Formula & Space group & Case & Theory & Remark & Result \\
\hline
RuRhPt$_2$ & Amm2 & - & ML-r2SCAN meta-GGA & - & estimated band gap 0.00 eV \\
Cs$_8$K$_8$Pb$_{15}$AuCl$_{48}$ & P1 & - & ML-r²SCAN+rVV10 & - & energy of formation -1.71 eV per atom \\
Y$_4$Al$_2$O$_9$ (YAM) & P2$_1$/c & F$_\text{O}$, at the allowed chemical potentials that minimize its formation energy & ML-r²SCAN with HSE06 band edges & further charges may be stable & formation energy with Fermi level in mid gap -1.17 eV \\
La$_2$SeO$_5$ & P4/m & - & ML-r²SCAN+U & - & mean electron mass 1.57 electron masses \\
Mn(SeO$_3$)(O$_2$) & P1 & - & ML-r²SCAN+U+rVV10 & without LO-TO splitting & top optical phonon 897 cm⁻¹ \\
Sr$_6$Zn$_2$Al & Immm & - & ML-r2SCAN meta-GGA & - & plasma frequency 1.88 eV \\
Tm$_5$Ge$_{10}$OsRu$_3$ & P4/mmm & - & ML-r2SCAN meta-GGA & 4f levels left out & estimated band gap 0.00 eV \\
AgGeSbO$_5$ & C2/c & Si$_\text{Sb}$, at the allowed chemical potentials that minimize its formation energy & ML-r²SCAN with HSE06 band edges & further charges may be stable & formation energy with Fermi level in mid gap 2.33 eV \\
ZrS2 & P-3m1 & Al on Zr's site & ML-HSE06 hybrid DFT & further charges may be stable & transition level above valence band (0/-1) 0.16 eV \\
In$_7$SbSe$_{20}$ & Cm & - & ML-r²SCAN and r²SCAN+rVV10 & - & electronic permittivity 8.8 \\
Mo8V7O22 & C2/m & - & ML-r²SCAN+U & without LO-TO splitting & top optical phonon 674 cm⁻¹ \\
Zn$_9$Cr$_2$Ga$_{12}$Cu & Imm2 & - & ML-r2SCAN meta-GGA & - & energy of formation 0.02 eV per atom \\